Machine-learning estimates, not calculations

ML-estimated r²SCAN+rVV10 run on cubic InP(100) with a trigonal BaZnO2(01-12) overlayer finished: interfacial work of separation = 1.34 J m-2
ML-estimated r²SCAN+rVV10 run on cubic KCl(110) with a cubic TaC(100) overlayer (remark: this method failed a lab check: work of separation) finished: interfacial work of separation = 0.45 J m-2
ML-estimated r²SCAN+rVV10 run on P-3m1 CaZn2As2(10-11) on P4/mmm Ca3BN3(110) finished: interfacial work of separation = 0.79 J m-2
ML-estimated r²SCAN+rVV10 run on L12-ordered CuAu3(111) with a tetragonal Mn2Au(110) overlayer finished: interfacial work of separation = 2.61 J m-2
ML-estimated r²SCAN+rVV10 run on cubic LaSe(100) with a cubic TbHg(111) overlayer finished: interfacial work of separation = 1.43 J m-2
ML-estimated r²SCAN+rVV10 run on chalcopyrite AgAlTe2(101) with a tetragonal Ti5Se4(100) overlayer (remark: this method failed a lab check: work of separation) finished: interfacial work of separation = 0.45 J m-2
ML-estimated r²SCAN+rVV10 run on tetragonal CaO2(001) with a tetragonal MgSiAs2(110) overlayer finished: interfacial work of separation = 2.24 J m-2
ML-estimated r²SCAN+rVV10 run on orthorhombic SrZrO3(001) with an orthorhombic PtGe2(110) overlayer (remark: this method failed a lab check: work of separation) finished: interfacial work of separation = 1.29 J m-2
ML-estimated r²SCAN+rVV10 run on α-V3S(101) with a tetragonal CoSn2(110) overlayer finished: interfacial work of separation = 2.81 J m-2
ML-estimated r²SCAN+rVV10 run on tetragonal La2O2Te(102) with an orthorhombic Ru2Si(001) overlayer (remark: this method failed a lab check: work of separation) finished: interfacial work of separation = 1.2 J m-2
ML-estimated r²SCAN+rVV10 run on cubic YIr2(111) with a tetragonal CoGa3(100) overlayer finished: interfacial work of separation = 3.88 J m-2
ML-estimated r²SCAN+rVV10 run on orthorhombic ZrGe2(001) with a CsCl-type VTc(110) overlayer finished: interfacial work of separation = 3.44 J m-2
ML-estimated r²SCAN+rVV10 run on Al3Sc(111) on BaF2(111) (fluorite structure) (remark: this method failed a lab check: a work of adhesion's change between two substrates) finished: interfacial work of separation = 0.55 J m-2
ML-estimated r²SCAN+rVV10 run on hexagonal ZrB2(10-11) with a cubic HfN(100) overlayer finished: interfacial work of separation = 2.65 J m-2
ML-estimated r²SCAN+rVV10 run on monoclinic YTaO4(010) with a hexagonal Ta3AlC2(0001) overlayer (remark: this method failed a lab check: work of separation) finished: interfacial work of separation = 1.68 J m-2
ML-estimated r²SCAN+rVV10 run on hexagonal BaAg5(0001) with an orthorhombic Pd3Te2(021) overlayer finished: interfacial work of separation = 1.81 J m-2